Estimates from a network trained on simulations for possibly hypothetical materials (not simulated directly)

- Ag8Cu3 (Immm, #71): ML-DFT-r2SCAN K0 115 GPa
- Pt56RhCo15 (C2/m, #12): ML-DFT-r2SCAN K0 249 GPa
- amorphous As11Sb7Te69Se13: ML-r²SCAN+D3 (remark: a learned potential made the glass) formation energy per atom 0.1 eV per atom
- Ti2CCl2/monolayer WSi2N4 junction: ML-r²SCAN+rVV10 energy per unit area to separate the interface into unrelaxed slabs 0.3 J/m²
- NiCuPt2O6 (Cmmm), Ni vacancy: ML-DFT-HSE06 (remark: further charges may be stable) transition level ε(0/-) measured from the VBM 0.4 eV
- Ca2P3NO10 (C2/c, #15): ML-r²SCAN and HSE06 total (electronic + ionic) dielectric constant 7
- FeLiAs2O7 (C2, #5), (51-1) surface: ML-r²SCAN+U VBM depth below vacuum 7.4 eV
- CoAl2Te4 in bilayer form: ML-r²SCAN+rVV10 (remark: this method failed a lab check) ideal work of separation 0.25 J/m²
- Si8C3F22 (C2, #5): ML-DFT-r2SCAN heat of formation -2.9 eV per atom
- TiC(100)/monolayer SnSe2 junction: ML-r²SCAN+rVV10 with HSE06 band edges (remark: this method failed a lab check) Ec − EF at the interface 0.1 eV
- ZnMoO4 (zinc molybdenum oxide) (I-4, #82): ML-DFT-HSE06 predicted energy band gap 5.7 eV
- Pr6Ac4Si7Te3O26 (P-1, #2): ML-r²SCAN+D4 heat of formation -3.3 eV per atom
- CuRuTb (Imma, #74), (100) surface: ML-DFT-r2SCAN surface energy 1.7 J/m²
- HoAs(100)/BaO(100) Schottky contact, coincidence cell 2: ML-r²SCAN+rVV10 with HSE06 band edges (remark: this method failed a lab check; 4f levels left out) Ec − EF at the interface 0.5 eV
- GdCu4In (F-43m), (110) surface: ML-DFT-r2SCAN electron work function 4.0 eV
- a-SiO2/a-HfO2 interface with Sm–Hg oxide interlayer (cation ratio 75:25): ML-DFT-r2SCAN (remark: a learned potential made the glass; this method failed a lab check; the HfO2 is largely crystalline) gate threshold voltage shift -0.72 V
- Ti2O7S (I4/mcm, #140): ML-r²SCAN+rVV10 predicted energy band gap 2.2 eV
- Ti3PbO7 (P2_1/m, #11), Sb atom occupying an O lattice site, optimal growth conditions for forming the defect: ML-r²SCAN with HSE06 band edges (remark: further charges may be stable) formation energy (EF = Eg/2) 3.0 eV
- AcTlS2 (R-3m, #166): ML-r²SCAN+rVV10 K0 43 GPa
- ordered Cs2.5Rb0.5InBiAs (Cm, #8): ML-r²SCAN+rVV10 electron effective mass m* 0.26 m_0
- Al2CaBa2P4 (C2/m, #12), La atom occupying a Ca lattice site: ML-DFT-HSE06 (remark: further charges may be stable) transition level ε(+/0) measured from the VBM 1.0 eV
- AlBeZnLiS4 (Pc, #7): ML-G0W0 with spin-orbit coupling predicted energy band gap 5.5 eV
- MoAlO4 (C2/m, #12): ML-DFT-r2SCAN total (electronic + ionic) dielectric constant 22
- Ca4ZnGaSiPd (I4/mmm, #139), (001) surface: ML-DFT-r2SCAN electron work function 3.1 eV
- GeTe2O6 (C2/c): ML-DFT-r2SCAN hole effective mass 3.0 m_0
- Cs2CdZn2O4 (C2/m): ML-DFT-r2SCAN shear modulus G 23 GPa
- AgCs2AsO4 (I-42m, #121): ML-DFT-r2SCAN electron effective mass m* 0.4 m_0
- amorphous Si0.37Ca0.37Ti0.26O0.5N0.75: ML-r²SCAN with HSE06's shift (remark: a learned potential made the glass; this method failed a lab check) predicted band gap energy by the Tauc method 3.4 eV
- Ir2B (I4/mcm, #140), Ir vacancy (V_Ir) diffusion, path: the easiest: ML-r²SCAN on a learned potential's paths diffusion barrier 2.3 eV
- CaS (calcium monosulfide) (Fm-3m, #225), N atom occupying a S lattice site: ML-DFT-HSE06 (remark: further charges may be stable) transition level ε(0/-) measured from the VBM 1.4 eV
- ReBa2O3N (I4mm, #107), (110) surface: ML-RPBE adsorption energy of atomic oxygen at the GGA-RPBE level -0.8 eV
- InAl2As2P (I-42m, #121): ML-r²SCAN+rVV10 heat of formation -0.5 eV per atom